Estimates for ideal, clean interfaces

MoB2(10-14) covered by Zn(0001)
functional: surrogate r2SCAN+rVV10
work of separation W_sep: 2.05 J m-2

BaSnF6(10-10) covered by In(110)
functional: surrogate r2SCAN+rVV10
remark: this method failed a lab check: work of separation
work of separation W_sep: 0.25 J m-2

Cr2AlC(0001) covered by Ti2AlC(0001)
functional: surrogate r2SCAN+rVV10
work of separation W_sep: 4.99 J m-2

CuGaSe2(110) covered by Be(10-11)
functional: surrogate r2SCAN+rVV10
remark: this method failed a lab check: work of separation
work of separation W_sep: 1.13 J m-2

Al(001) deposited on SrHfO3(001)
functional: surrogate r2SCAN+rVV10
remark: this method failed a lab check: a work of adhesion's change between two substrates
work of separation W_sep: 1.35 J m-2

Cu(111) deposited on Ti2N(101)
functional: surrogate r2SCAN+rVV10
remark: this method has passed no lab check, and failed one on pairs that react
work of separation W_sep: 2.8 J m-2

I4/mcm Ir3Si(001) on P4/mmm FePt(001)
functional: surrogate r2SCAN+rVV10
work of separation W_sep: 6.4 J m-2

LaRh2(100) covered by Nb(110)
functional: surrogate r2SCAN+rVV10
work of separation W_sep: 3.86 J m-2

VRh3(110) covered by Fe(100)
functional: surrogate r2SCAN+rVV10
work of separation W_sep: 4.45 J m-2

LaN(100) covered by Ag(111)
functional: surrogate r2SCAN+rVV10
remark: this method failed a lab check: work of separation
work of separation W_sep: 1.05 J m-2

Ti2O(01-11) covered by Hf2Ge(112)
functional: surrogate r2SCAN+rVV10
work of separation W_sep: 3.05 J m-2

P42/mnm TaO2(100) on P4/mmm FeNi(100)
functional: surrogate r2SCAN+rVV10
work of separation W_sep: 1.97 J m-2

Pt2B(0001) covered by NdHg(111)
functional: surrogate r2SCAN+rVV10
work of separation W_sep: 3.07 J m-2

Pd2Si(11-21) covered by Sb(0001)
functional: surrogate r2SCAN+rVV10
work of separation W_sep: 1.04 J m-2

NiAs(10-10) covered by Cu(100)
functional: surrogate r2SCAN+rVV10
work of separation W_sep: 2.32 J m-2

Pca21 PtGeSe(010) on Cmcm SnSe(010)
functional: surrogate r2SCAN+rVV10
work of separation W_sep: 0.46 J m-2

NbTe4(100) covered by PdTe2(0001)
functional: surrogate r2SCAN+rVV10
work of separation W_sep: 0.39 J m-2

Bi2Te2Se(0001) covered by cubic TaN(100)
functional: surrogate r2SCAN+rVV10
remark: this method failed a lab check: work of separation
work of separation W_sep: 0.83 J m-2

P42/mnm CoF2(100) on Pnma LaFeO3(100)
functional: surrogate r2SCAN+rVV10
work of separation W_sep: 1.68 J m-2

CuPd(110) deposited on 4H-structured SiC(10−10)
functional: surrogate r2SCAN+rVV10
remark: this method failed its lab check
work of separation W_sep: 3.14 J m-2

tetragonal BaTiO3(110) covered by ScGe(111)
functional: surrogate r2SCAN+rVV10
remark: this method failed a lab check: work of separation
work of separation W_sep: 1.41 J m-2

SrMg2N2(10-11) covered by YSi(111)
functional: surrogate r2SCAN+rVV10
remark: this method failed a lab check: work of separation
work of separation W_sep: 0.98 J m-2

Cu2CdGeTe4(110) covered by Ta2C(01-11)
functional: surrogate r2SCAN+rVV10
remark: this method failed a lab check: work of separation
work of separation W_sep: 2.01 J m-2

TiSb2(112) covered by SrHg(100)
functional: surrogate r2SCAN+rVV10
work of separation W_sep: 1.68 J m-2

CaAgAs(0001) covered by hexagonal Co(0001)
functional: surrogate r2SCAN+rVV10
remark: this method failed a lab check: work of separation
work of separation W_sep: 1.22 J m-2

V2AlC(0001) covered by Nb3Ge(110)
functional: surrogate r2SCAN+rVV10
work of separation W_sep: 4.44 J m-2

NiAl(110) covered by PdCu3(100)
functional: surrogate r2SCAN+rVV10
work of separation W_sep: 3.38 J m-2

PbF4(001) covered by Ag2F(01-11)
functional: surrogate r2SCAN+rVV10
remark: this method failed a lab check: work of separation
work of separation W_sep: 1.1 J m-2

NbSi2(0001) covered by YB4(110)
functional: surrogate r2SCAN+rVV10
work of separation W_sep: 3.32 J m-2

P4/nmm PaAs2(001) on P-6m2 NbN(10-10)
functional: surrogate r2SCAN+rVV10
work of separation W_sep: 1.87 J m-2

Sc(0001) deposited on BaO-ended BaTiO3(001)
functional: surrogate r2SCAN+rVV10
remark: this method failed a lab check: a work of adhesion's change between two substrates
work of separation W_sep: 1.35 J m-2

Fddd TiSi2(010) on I4/mcm W2B(211)
functional: surrogate r2SCAN+rVV10
work of separation W_sep: 4.31 J m-2